Machine-learning estimates, not calculations

According to ML-r²SCAN+rVV10, the hexagonal VB<sub>2</sub> (10-12)/anti-ThCr2Si2-type Gd<sub>2</sub>BiO<sub>2</sub> (001) interface has a work of separation per unit area of 2.74 J m-2.
At the ML-r²SCAN+rVV10 level, Pm-3m Sc3InN(110) on P42/mnm IrO2(110) shows a work of separation per unit area of 4.54 J m-2.
At the ML-r²SCAN+rVV10 level, P63/mmc Ti2GaC(0001) on P-421m BaSe3(100) (remark: this method failed a lab check: work of separation) shows a work of separation per unit area of 4.05 J m-2.
According to ML-r²SCAN+rVV10, Pm-3m HfRu(110) on Pm-3m YAg(100) has a work of separation per unit area of 3.12 J m-2.
At the ML-r²SCAN+rVV10 level, the trigonal Zr<sub>5</sub>Te<sub>6</sub> (10-11)/fcc Pt (100) interface shows a work of separation per unit area of 2.99 J m-2.
At the ML-r²SCAN+rVV10 level, the scheelite-type HfGeO<sub>4</sub> (001)/monoclinic HfZrO<sub>4</sub> (001) [ferroelectric hafnia (100)] interface shows a work of separation per unit area of 3.49 J m-2.
At the ML-r²SCAN+rVV10 level, the hexagonal Nb<sub>3</sub>Se<sub>4</sub> (10-10)/fcc Pt (100) interface shows a work of separation per unit area of 2.54 J m-2.
According to ML-r²SCAN+rVV10, the tetragonal Mo<sub>5</sub>Ge<sub>3</sub> (101)/fcc Al (111) interface has a work of separation per unit area of 3.01 J m-2.
According to ML-r²SCAN+rVV10, the orthorhombic CaTiO<sub>3</sub> (010)/monoclinic La<sub>2</sub>Si<sub>2</sub>O<sub>7</sub> (011) interface has a work of separation per unit area of 1.26 J m-2.
At the ML-r²SCAN+rVV10 level, the rhombohedral Ti<sub>2</sub>O<sub>3</sub> (11-20)/hexagonal MnTe (10-10) interface (remark: this method failed a lab check: work of separation) shows a work of separation per unit area of 0.71 J m-2.
At the ML-r²SCAN+rVV10 level, the cubic YIr<sub>2</sub> (111)/MoSi2-type OsAl<sub>2</sub> (101) interface (remark: this method failed a lab check: work of separation) shows a work of separation per unit area of 4.14 J m-2.
At the ML-r²SCAN+rVV10 level, La (111) on top of Ni<sub>2</sub>B (101) (remark: this method has passed no lab check, and failed one on pairs that react) shows an interface separation energy of 3.65 J m-2.
At the ML-r²SCAN+rVV10 level, I41/amd Mo2N(101) on Pm-3m TiRu(100) shows a work of separation per unit area of 5.23 J m-2.
At the ML-r²SCAN+rVV10 level, P63/mmc RhTe(10-10) on Cmc21 ZrGeTe4(010) (remark: this method failed a lab check: work of separation) shows a work of separation per unit area of 0.48 J m-2.
According to ML-r²SCAN+rVV10, R-3m Bi4Se3(0001) on Pmn21 TaIrTe4(001) has a work of separation per unit area of 0.33 J m-2.
According to ML-r²SCAN+rVV10, I4/mmm Na4OI2(001) on Aea2 Si2CN4(100) has a work of separation per unit area of 0.41 J m-2.
According to ML-r²SCAN+rVV10, the orthorhombic SrRuO<sub>3</sub> (010)/chalcopyrite CaGeN<sub>2</sub> (001) interface (remark: this method failed a lab check: work of separation) has a work of separation per unit area of 3.04 J m-2.
At the ML-r²SCAN+rVV10 level, the cubic MgAu (100)/trigonal SrMg<sub>2</sub>Sb<sub>2</sub> (10-11) interface (remark: this method failed a lab check: work of separation) shows a work of separation per unit area of 1.14 J m-2.
At the ML-r²SCAN+rVV10 level, Pbcn Mo2C(010) on Immm Na2PtO2(001) (remark: this method failed a lab check: work of separation) shows a work of separation per unit area of 1.57 J m-2.
At the ML-r²SCAN+rVV10 level, the cubic LaNi<sub>2</sub> (111)/cubic HoTl (111) interface shows a work of separation per unit area of 2.6 J m-2.
According to ML-r²SCAN+rVV10, the orthorhombic CoGe<sub>2</sub> (110)/perovskite LaLuO<sub>3</sub> (100) interface (remark: this method failed a lab check: work of separation) has a work of separation per unit area of 1.62 J m-2.
According to ML-r²SCAN+rVV10, the β-CdUO<sub>4</sub> (010)/cubic RbCaF<sub>3</sub> (100) interface has a work of separation per unit area of 0.59 J m-2.
At the ML-r²SCAN+rVV10 level, the hexagonal Hf<sub>2</sub>S (0001)/α-Mg<sub>3</sub>Sb<sub>2</sub> (0001) interface (remark: this method failed a lab check: work of separation) shows a work of separation per unit area of 2.2 J m-2.
According to ML-r²SCAN+rVV10, the C15 ScNi<sub>2</sub> (110)/orthorhombic Ag<sub>2</sub>SO<sub>4</sub> (011) interface (remark: this method failed a lab check: work of separation) has a work of separation per unit area of 2.8 J m-2.
According to ML-r²SCAN+rVV10, R-3m MoB2(10-11) on P-62m TaN(10-11) has a work of separation per unit area of 3.91 J m-2.
According to ML-r²SCAN+rVV10, Immm Ti3B4(001) on Pa-3 MgSe2(110) (remark: this method failed a lab check: work of separation) has a work of separation per unit area of 2.71 J m-2.
According to ML-r²SCAN+rVV10, the tetragonal CoPt (001)/monoclinic Co<sub>2</sub>Al<sub>9</sub> (001) interface has a work of separation per unit area of 4.62 J m-2.
According to ML-r²SCAN+rVV10, the cubic LuRh<sub>2</sub> (110)/HfO<sub>2</sub> (010) (Pbca) interface (remark: this method failed a lab check: work of separation) has a work of separation per unit area of 2.02 J m-2.
At the ML-r²SCAN+rVV10 level, the cubic CoGa (110)/tetragonal BaTiO<sub>3</sub> (210) interface (remark: this method failed a lab check: work of separation) shows a work of separation per unit area of 1.33 J m-2.
According to ML-r²SCAN+rVV10, the rock-salt ThSe (100)/orthorhombic ZrGe<sub>2</sub> (010) interface has a work of separation per unit area of 2.22 J m-2.
At the ML-r²SCAN+rVV10 level, the β-Mo<sub>2</sub>N (001)/cubic ZrRu (100) interface shows a work of separation per unit area of 4.07 J m-2.
According to ML-r²SCAN+rVV10, the tetragonal TiSb<sub>2</sub> (110)/trigonal TiSe<sub>2</sub> (0001) interface has a work of separation per unit area of 0.64 J m-2.